a PtIn2/InP(001) Schottky junction was studied in ML-r2SCAN with HSE06 band edges (remark: this method failed a lab check), where its n-SBH equals 0.5 eV.

Si/In0.1875Al0.8125P on GaAs(001) was studied in ML-HSE06 + SOC (remark: this method failed a lab check), where its valence band step from In0.1875Al0.8125P to Si equals 0.7 eV.